ML estimates for known or invented materials (not calculations).

Q: What does ML-r2SCAN meta-GGA give for the TiSn3O8(11-1) surface (space group P2/m)?
A: The surface energy is 1.25 J/m2.